None of the values below was calculated or measured; each is a machine-learned estimate of what the named method would yield. Some random noise has been added.

ML-HSE06 pair stabilization energy (energy saved by combining two neutral defects into a neutral complex) for a vacant O site and the Se-on-O substitution in adjacent positions in the bixbyite Y2O3 lattice: about 1.54 eV.
We consider Se substituting for Si at the interface that SiGe(001) forms with LaTe (relaxed from COD 4344351) (remark: an idealized interface), for which the ML-r2SCAN segregation energy (final minus initial energy as the dopant leaves the semiconductor interior for the best interface site) is -1.75 eV.
In the case of B-ended aluminium diboride-type ZrB2(0001) covered first with 4.9 Cl atoms per square nanometre and then with Al(111) (remark: this method has passed no lab check, and failed one on pairs that react), the interfacial work of separation from ML-r2SCAN+rVV10 is 2.32 J/m2.
When Nb(110) on Ta2C(01-11) (anti-CdI2 structure) with 1/2 ML of Cr between them (remark: this method has passed no lab check, and failed one on pairs that react) is treated with ML-r2SCAN+rVV10, the relaxed separation work (lower of the values for leaving the impurity on the film or on the substrate) is 4.3 J/m2.
The ML-r2SCAN prediction for the energy of segregation (dopant at the optimal interface site minus dopant in the semiconductor) of the vanadium interstitial sitting between the GdSi film and the Si(110) surface (remark: an idealized interface) is about -1.94 eV.
With exchange and correlation described by ML-r2SCAN+rVV10, the impurity-modified work of separation for TiN(001) in contact with OsO2(110) (rutile structure) across an interface containing 7.5 atoms/nm² of S (remark: this method has passed no lab check, and failed one on pairs that react) is about 2.0 J/m2.
The ML-HSE06 functional places the binding energy (cost of moving the two defects far apart, all species neutral) for the vanadium-on-Si substitution adjacent to Ru at a site normally held by Si in silicon at 2.68 eV.
Note on Li at an interstitial site in the first coordination shell of interstitial Pd in 4H-SiC (remark: all defects neutral): binding energy with ML-HSE06 is about 2.0 eV.
The entry for a film of In(101) on La-ended X1 oxyorthosilicate-type La2SiO5(010) with a sheet density of 1.1e15 N atoms per cm² at the interface (remark: this method failed a lab check: a work of adhesion's change between two substrates) records the ML-r2SCAN+rVV10 interfacial work of separation as 0.2 J/m2.
For the relaxed adhesion energy (work per area to split the interface, minimized over which surface keeps the impurity) for the Cr(110)/rock salt-type TaC(110) interface after the addition of 0.57 ML of C (remark: not checked against measurements), the ML-r2SCAN value is 4.17 J/m2.
Q: What is the ML-r2SCAN film-substrate work of separation (including relaxation, with the impurity remaining on the surface where it is more stable) for Cr(110) in contact with Fe2P-type Pd2Si(11-21) across an interface containing 12.2 C atoms per square nanometre (remark: not checked against measurements)? A: 1.5 J/m2.
The neutral complex binding energy for the N-on-Si substitution and the Cu_i defect in adjacent positions in the Si lattice, according to ML-HSE06, is 1.20 eV.
Entry for the Y(0001)-on-Ta2C(01-11) (anti-CdI2 structure) interface carrying O at a coverage of 0.33 ML (remark: not checked against measurements): ML-r2SCAN relaxed work of separation = 2.2 J/m².
The ML-HSE06 number for the neutral-pair binding energy of the Se-on-O substitution and a single Al interstitial side by side in MgO (Fm-3m) is about 0.5 eV.
The ML-HSE06 data give the pair binding energy (energy of the isolated neutral defects minus that of the neutral pair) for an interstitial Hf atom adjacent to N at a site normally held by O in In2O3 (Ia-3) as 3.4 eV.
The short answer is that the ML-r2SCAN bulk-to-interface transfer energy (dopant energy at the best interface site minus that in the semiconductor) for the Au interstitial at the amorphous HfO2/Si(001) interface (remark: an idealized interface; a learned potential made the glass) is -0.9 eV.
